The (10-10) surface plane of CoTi<sub>4</sub>P<sub>6</sub>O<sub>24</sub> (R-3) (from the bulk band edges) was studied in ML-r²SCAN+U, where its ionization potential equals 9.53 eV.

The (1 -1 0) surface plane of Pu<sub>2</sub>O<sub>3</sub>F<sub>2</sub> (P-1) (from the bulk band edges) was studied in ML-HSE06, where its ionization potential equals 6.96 eV.

Within ML-r²SCAN+rVV10, the (2 0 -1) surface plane of SeAs (C2/m) (from the bulk band edges) is found to have an ionization potential of 4.86 eV.

The (211) surface of HgAlIO6 (P42/mmc) (from the bulk band edges) was studied in ML-r²SCAN, where its ionization potential equals 7.61 eV.

The (210) surface of Ba2Sr2Bi2O (I4/mmm) (from the bulk band edges) was studied in ML-r²SCAN+rVV10, where its ionization potential equals 3.19 eV.

The (1 0 0) surface plane of radium manganese uranium oxide Ra<sub>2</sub>MnUO<sub>6</sub> (Fm-3m) (from the bulk band edges) was studied in ML-r²SCAN+U, where its ionization potential equals 2.74 eV.

Within ML-r²SCAN, the (0 1 0) surface plane of silver aluminum oxide AgAl<sub>2</sub>O<sub>4</sub> (Pnnm) (from the bulk band edges) is found to have an ionization potential of 6.31 eV.

Within ML-r²SCAN, the (0 1 0) surface plane of α-zinc orthovanadate (from the bulk band edges) is found to have an ionization potential of 7.94 eV.